Machine-learning estimates, not calculations

Task: estimate the surrogate r2SCAN+rVV10 result for orthorhombic OsP2 (010) on top of cubic NaBr (100).
Answer: work of separation 0.3 J/m²

Task: estimate the surrogate r2SCAN+rVV10 result for tetragonal Mn2Au (110) on top of hexagonal TaB2 (10-11).
Answer: work of separation 2.9 J/m²

Q: What does surrogate r2SCAN+rVV10 give for Pnma LaYO3(100) on R-3m RbTmO2(0001)?
A: The work of separation is 0.3 J/m².

Q: What does surrogate r2SCAN+rVV10 give for Fm-3m ThGe(100) on R-3m PtCoO2(01-12)?
A: The work of separation is 2.4 J/m².

Q: What does surrogate r2SCAN+rVV10 give for cubic RhSi (111) on top of hexagonal Pr (0001)?
A: The work of separation is 3.8 J/m².

Task: estimate the surrogate r2SCAN+rVV10 result for tetragonal Mo5Si3 (100) on top of cubic Li (100).
Answer: work of separation 2.3 J/m²

Q: What does surrogate r2SCAN+rVV10 give for P21/c Pt5Se4(001) on P-4m2 InGaSb2(100) [zincblende (110)] (remark: this method failed a lab check: work of separation)?
A: The work of separation is 1 J/m².

Q: What does surrogate r2SCAN+rVV10 give for Ru(0001) on GaPO4(01−12) (berlinite structure) (remark: this method failed a lab check: a work of adhesion's change between two substrates)?
A: The work of separation is 1.3 J/m².

Q: What does surrogate r2SCAN+rVV10 give for orthorhombic PtSi (101) on top of cubic YAg (110)?
A: The work of separation is 2.9 J/m².

Q: What does surrogate r2SCAN+rVV10 give for Pm-3n V3Sn(110) on P4/mmm MnIr(110)?
A: The work of separation is 5 J/m².

Task: estimate the surrogate r2SCAN+rVV10 result for Pnma Cr3C(011) on Pnma PdSi(101).
Answer: work of separation 3.5 J/m²

Task: estimate the surrogate r2SCAN+rVV10 result for Im-3m Na(100) on I41/amd ThCl4(001) (remark: this method failed a lab check: work of separation).
Answer: work of separation 0.5 J/m²

Q: What does surrogate r2SCAN+rVV10 give for the CaSnO3 (001)/Pt (111) interface (remark: this method failed a lab check: a work of adhesion's change between two substrates)?
A: The work of separation is 1.6 J/m².

Task: estimate the surrogate r2SCAN+rVV10 result for trigonal Er2O2Se (01-11) on top of cubic K2S (110).
Answer: work of separation 0.4 J/m²

Q: What does surrogate r2SCAN+rVV10 give for Cu(111) on MgO(110) (rock salt structure) (remark: this method failed a lab check: a work of adhesion's change between two substrates)?
A: The work of separation is 1.6 J/m².

Task: estimate the surrogate r2SCAN+rVV10 result for rhombohedral Al6Ge5 (10-11) on top of orthorhombic ScAlN2 (100) [wurtzite (11-20)].
Answer: work of separation 2.1 J/m²